In place of calculations or measurements, all entries below give a machine-learned model's estimate of what the named method would yield. Some random noise has been added.

Checked the ML-estimated HSE06 neutral complex binding energy for the nearest-neighbour pair of the N_i defect and one Co atom in an interstitial position in Ge and got 2.1 eV.
Evaluating the pairwise binding energy for a substitutional C atom and interstitial Zr in adjacent positions in the silicon lattice (remark: all defects neutral) with ML-estimated HSE06 gives 0.13 eV.
ML-estimated r2SCAN minimum segregation energy (interface minus semiconductor interior, at the most favourable site) for an extra Cl atom between lattice sites at the interface between NbO and Ge(111) (remark: an idealized interface): -4.02 eV.
As for an interstitial Au atom located at the Si(001)/amorphous Ho2Si2O7 boundary (remark: an idealized interface; a learned potential made the glass), the best-site segregation energy with ML-estimated r2SCAN comes out at about -1.4 eV.
Entry for the interface between Pt(001) and fluorite-type SrF2(111) containing Cr at 7.8 atoms per nm² (remark: not checked against measurements): ML-estimated r2SCAN relaxed separation work = about 0.4 J/m2.
ML-estimated HSE06 association energy (energy released on pairing, with all species neutral) for the first-neighbour pair formed by the C-on-O substitution and an extra O atom between lattice sites in rock-salt MgO: about 3.2 eV.
Q: What is the ML-estimated r2SCAN impurity-modified work of separation for W(110) on β-YF3-type YF3(001) with Cr at 4.6 atoms per nm² where the two meet (remark: not checked against measurements)? A: 1.13 J/m2.
Note that the ML-estimated HSE06 total binding energy (fully separated minus clustered, neutral charge states throughout) for the Be3TeV complex in Si (Fd-3m) is 8.1 eV.
In this work, the interstitial detachment energy (cost of moving the added interstitial far from the cluster, all species neutral) for an extra vanadium atom between lattice sites added to a complex of one vacancy and three Te on adjoining lattice sites in germanium at the ML-estimated HSE06 level is about 1.9 eV.
The value we adopt for the ML-estimated HSE06 association energy (energy released on pairing, with all species neutral) of one F atom in place of a host O atom directly beside a vacancy on the O sublattice in zircon, ZrSiO4 is about 0.7 eV.
The ML-estimated r2SCAN number for the segregation energy per atom (most stable interface position minus a position inside the semiconductor) of one vanadium atom in an interstitial position at the junction of Re and Ge(110) (remark: an idealized interface) is -2.91 eV.
The ML-estimated HSE06 binding energy (cost of moving the two defects far apart, all species neutral) for wurtzite GaN with Sb at a site normally held by N sitting right next to the Ga monovacancy is 6.49 eV.
